{"formula": "Y2Co4Ge3Si", "sg": "P-4m2, #115", "xc": "ML-r²SCAN", "plasma frequency [eV]": 3.17}
{"formula": "ordered ZrIn0.5Al0.5", "sg": "P4/mmm, #123", "xc": "ML-r²SCAN", "plasma frequency [eV]": 5.05}
{"formula": "ScNi2Al10", "sg": "Cmcm, #63", "xc": "ML-r²SCAN", "plasma frequency [eV]": 3.51}
{"formula": "Pd6Ag2Sn", "sg": "C2/m, #12", "xc": "ML-r²SCAN", "plasma frequency [eV]": 4.62}
{"formula": "Li3Rh2Ga4", "sg": "P-3m1", "xc": "ML-r²SCAN", "plasma energy ħω_p (r2SCAN) [eV]": 6.27}
{"formula": "ThPt5Al", "sg": "P4/mmm, #123", "xc": "ML-r²SCAN", "plasma frequency [eV]": 4.24}
{"formula": "Ca3Ni3Ga8", "sg": "I4/m, #87", "xc": "ML-r²SCAN", "plasma frequency [eV]": 3.36}
{"formula": "TaWIr2", "sg": "P4/mmm, #123", "xc": "ML-r²SCAN", "plasma frequency [eV]": 7.51}
{"formula": "YNi4Si", "sg": "Cmmm, #65", "xc": "ML-r²SCAN", "plasma frequency [eV]": 4.51}
{"formula": "Pt3Ni5", "sg": "P2/m", "xc": "ML-r²SCAN", "plasma frequency [eV]": 5.73}
{"formula": "TiSn3Zn12", "sg": "P4/mmm, #123", "xc": "ML-r²SCAN", "plasma frequency [eV]": 5.70}
{"formula": "Al3InCo2Te2Pd6", "sg": "P1", "xc": "ML-r²SCAN", "plasma frequency [eV]": 2.71}
{"formula": "Y4As2PS", "sg": "P2/m, #10", "xc": "ML-r²SCAN+rVV10", "plasma frequency [eV]": 4.02}
{"formula": "Sc2BiTe", "sg": "R3m, #160", "xc": "ML-r²SCAN, from the Fermi surface", "mean intraband plasma frequency [eV]": 2.53}
{"formula": "SrIr2Al5", "sg": "Immm, #71", "xc": "ML-r²SCAN", "plasma frequency [eV]": 4.60}
{"formula": "Ba5Ta3ZnRh2", "sg": "Pm, #6", "xc": "ML-r²SCAN+rVV10", "plasma frequency [eV]": 1.89}
{"formula": "Li7Mg7TaV", "sg": "P-3m1", "xc": "ML-r²SCAN", "plasma frequency [eV]": 3.32}
{"formula": "ScZr2Al2", "sg": "P4/mbm", "xc": "ML-r²SCAN", "plasma frequency [eV]": 3.05}
{"formula": "Mg4NiAu3", "sg": "P4/mmm, #123", "xc": "ML-r²SCAN", "plasma frequency [eV]": 7.35}
{"formula": "CrIr3OsPd6Pt", "sg": "I-4, #82", "xc": "ML-r²SCAN", "plasma frequency [eV]": 3.93}
{"formula": "Mg4PtAu", "sg": "C2/m, #12", "xc": "ML-r²SCAN", "plasma frequency [eV]": 6.53}
{"formula": "ScZrAu", "sg": "Cmcm, #63", "xc": "ML-r²SCAN", "plasma frequency [eV]": 3.33}
{"formula": "MnFe2CuN", "sg": "P4/mmm, #123", "xc": "ML-r²SCAN", "plasma frequency [eV]": 3.33}
{"formula": "Nb2CuAs", "sg": "P21/m, #11", "xc": "ML-r²SCAN, from the Fermi surface", "mean intraband plasma frequency [eV]": 2.69}